ML-r2SCAN+rVV10 predicts that the interface between Pd(001) and NaTaO3(001) (remark: this method failed a lab check) has a work of separation of 1.09 J/m².
an ML model of a dielectric-dependent hybrid + SOC predicts that CaZr0.75Sn0.25O3/AgTaO3 on BiScO3(001) (remark: this method failed a lab check) has an electron barrier from the first layer into the second of -2.05 eV.
ML-r2SCAN+rVV10 gives amorphous Ni56B44 oxide (remark: a learned potential made the glass) a Young's modulus of 77 GPa.
ML-HSE06 gives an Y monovacancy in CaYAl3O7 (Cmm2, No. 35) (remark: further charges may be stable) a transition level above valence band (+1/0) of 1.03 eV.
ML-r2SCAN+rVV10 with HSE06 band edges predicts that a P63/mmc Nb2AlC(0001)/I4/mmm Sr4P2O(001) Schottky contact (remark: this method failed a lab check) has an electron barrier of -0.09 eV.
ML-HSE06 + SOC gives the Si0.09375Ge0.84375Sn0.0625/Ge heterojunction, (001) orientation, at the in-plane lattice constant of ZnSe (remark: this method failed a lab check) an electron barrier from the first layer into the second of 0.03 eV.
ML-r2SCANh gives Ca4ZnO5 (C2/m, No. 12) a static permittivity of 25.7.
ML-r2SCAN predicts that amorphous P13Se15S72 (at.%) (remark: a learned potential made the glass) has a static dielectric constant of 5.80.
ML-r2SCAN+rVV10 gives amorphous Sn12Ge30S58 (at.%) (remark: a learned potential made the glass) a formation energy of -0.29 eV/atom.
ML-r2SCAN+rVV10 with HSE06 band edges gives a Ccce AuSn4(010)/P-4m2 InGaSb2(001) [zincblende (100)] Schottky contact (remark: this method failed a lab check) an electron barrier of 0.14 eV.
ML-r2SCAN and HSE06 gives KInNpS3 (Cmcm, No. 63) a static permittivity of 16.5.
ML-r2SCAN predicts that Sr2AuGeO (P21/m, No. 11) has a shear modulus of 23.6 GPa.
ML-r2SCAN predicts that Y6Co2Ag (Immm, No. 71) has a plasma frequency of 1.44 eV.
ML-r2SCAN gives LaNdO2(O2) (Cm, No. 8) a shear modulus of 52 GPa.
ML-r2SCAN+rVV10 gives the (100) surface of Mg3O2Se (Cmc21, No. 36) an ionization potential of 5.77 eV.
ML-r2SCAN predicts that In in Ag at 550 K has a free energy of segregation to grain boundaries of -0.13 eV.
ML-r2SCAN gives the (731) surface of ThMgCu4 (F-43m, No. 216) a work function of 3.77 eV.
ML-HSE06 + SOC predicts that Zn0.1875Cd0.8125S0.0625Te0.9375/Hg0.625Zn0.3125Cd0.0625Te on Hg0.1875Mg0.8125Te(001) (remark: this method failed a lab check) has a hole barrier from the first layer into the second of -0.34 eV.
ML-r2SCAN, quasi-harmonic to first order gives Ni6ZnSn (Fm-3m, No. 225) a mean linear thermal expansion at 300 K by r2SCAN of 12.7 10⁻⁶/K.
ML-r2SCAN gives CrSi on InP(110) an interface energy of 1.68 J/m².
ML-RPBE predicts that the (001) surface of Mg2IrCoSb2 (P-4m2, No. 115) has an adsorption energy of H by RPBE of -0.31 eV.
ML-r2SCAN predicts that Th3Ti2HgAu (Pm, No. 6) has a resistivity at 300 K of 107 μΩ cm.
ML-r2SCAN gives a neutral N vacancy in Zn2CrN3 (Cmc21) (N-rich) a defect formation energy of 1.48 eV.
ML-r2SCAN gives PbPO3Cl3 (P-1, No. 2) a bulk modulus of 12.7 GPa.
ML-r2SCAN gives TaNi2Ga on c-BN(110) an interface energy of 3.68 J/m².
ML-r2SCAN gives Sr3Zn2In (R3m, No. 160) a predicted band gap of 0.00 eV.
ML-r2SCAN gives the (111) surface of ScIrCuSn (F-43m) a work function of 4.07 eV.
ML-r2SCAN gives the (102) surface of BeSnB2 (I41/amd) a work function of 4.32 eV.
ML-r2SCAN gives Hf2NbIn (Cmcm) a plasma frequency of 3.35 eV.
ML-r2SCAN+rVV10 predicts that the (001) surface of BiAgS2 (P2/m, No. 10) has an ionization potential of 5.47 eV.
ML-r2SCAN+rVV10 with HSE06 band edges predicts that P21/c SrNb2O6(010) grown on F-43m BeS(110) has a valence offset (film less substrate) of -2.08 eV.
ML-r2SCAN+rVV10 with HSE06 band edges gives an AuIn2(111) contact to ML ZrSe3 (remark: this method failed a lab check) an electron barrier of 0.35 eV.